Output of a DFT surrogate:

ML-r²SCAN+rVV10 predicts that RbKTlCl$_{3}$(010) in P2$_{1}$/m has a valence band maximum below the vacuum level of 5.57 eV.

ML-r²SCAN with HSE06 band edges gives HfN on c-BN(001) (remark: this method failed a lab check) an electron injection barrier of 3.46 eV.

ML-r²SCAN with hybrid band edges gives amorphous Be$_{0.5}$Zr$_{0.5}$O$_{0.91}$N$_{0.39}$ deposited on gallium nitride (remark: a learned potential made the glass; this method failed a lab check) an electron barrier height of 1.03 eV.

ML-r2SCAN gives V$_{7}$Zr$_{2}$Mo$_{2}$ in C2/m an ω$_{p}$ of 2.79 eV.

ML-r²SCAN+rVV10 gives TlTaW$_{2}$S$_{6}$ in P$\bar{6}$2m (temperature: 300) a r2SCAN-BTE orientationally averaged lattice thermal conductivity at 300 K in the isotopically pure limit of 10.2 W/(m K).

ML-HSE06 gives N vacancy in HgMoN2 in P63/mmc (remark: further charges may be stable) an E(+/0) - E$_{VBM}$ of 0.31 eV.

ML-r²SCAN+U gives KCuScF$_{6}$ in Imma a predicted bandgap energy of 2.76 eV.

ML-r2SCAN predicts that LaSnTe in I4/mmm has a shear modulus G of 29.5 GPa.

ML-r²SCAN+rVV10 gives dilute-limit Sb incorporation in carbon in P6$_{3}$/mmc an E$_{sol}$ relative to the pure solute element of 7.29 eV.

ML-r²SCAN+rVV10 with HSE06 band edges gives ruthenium aluminide (110) in contact with sodium tantalate (010) an electron injection barrier of 0.36 eV.

ML-r2SCAN predicts that RbCaSb(110) in P4/nmm has a valence band maximum below the vacuum level of 3.18 eV.

ML-r²SCAN with hybrid band edges predicts that amorphous Ca0.8La0.2O1.1 on InAlAs2 (remark: a learned potential made the glass; this method failed a lab check) has an electron barrier height of 1.38 eV.

ML-r2SCAN gives Rh$_{2}$GeAl in P4/mmm a predicted bandgap energy of 0.00 eV.

ML-r²SCAN+rVV10 gives Ta7Se12 in C2/m a heat of formation of -0.90 eV/atom.

ML-r2SCAN gives La$_{4}$Si$_{4}$O$_{13}$ in Pc an incompressibility of 97 GPa.

ML-r²SCAN+rVV10 predicts that bilayer PtTeI$_{2}$ (remark: this method failed a lab check) has a separation work of 0.291 J/m².